AgCs2H6Ir (space group P-3m1) was studied in ML-r2SCAN + spin-orbit coupling, where its valence-band spin splitting equals 0.00 meV. Within ML-r2SCAN, Ir2GeP (space group Amm2) is found to have a reflectivity for light of wavelength 550 nm of 46.2 %. Within ML-r2SCAN + spin-orbit coupling, CaCu2O2 (space group I41/amd) is found to have a coefficient α of the SOC-induced valence-band spin splitting of 0.0000 eV Å. Cl4LiV (space group I4/mcm) was studied in ML-r2SCAN + spin-orbit coupling, where its conduction-band spin splitting equals 0.0 meV. Within ML-r2SCAN, Ca9Si3As2 (space group P-3m1) (at 300 K) is found to have a median v_g (heat carriers) of 2.84 km s⁻¹. Ag2AuNi (space group P4/mmm) was studied in ML-r2SCAN, where its minimum unscreened ħω_p over polarizations equals 5.33 eV. BiMg4Se5 (space group I4/mmm) was studied in ML-r2SCAN, where its reflectivity for light of wavelength 450 nm equals 23.2 %. Within ML-HSE06 + spin-orbit coupling, InP/GaAs0.5Sb0.5 on InP(110) is found to have an estimated band gap E_g of InP of 1.39 eV. Hf7O16Pd (space group P1) (for T = 300 K) was studied in ML-r2SCAN, where its constant-volume volumetric heat capacity ρc_v equals 2.79 MJ/(m³ K). BaYAgTe3 (space group P21/m) was studied in ML-r2SCAN+rVV10 shifted to the HSE06 gap, where its index of refraction at 589 nm equals 3.13. AlAt5I5PZr8 (space group P4mm) was studied in ML-r2SCAN+rVV10, where its electrical resistivity times electron mean free path (ρ·λ) for transport along the best axis equals 42.3 ×10⁻¹⁶ Ω m². Within ML-r2SCAN+rVV10, As2In2Sr (space group P2/m) is found to have a m_e*[001] of 0.093 m₀.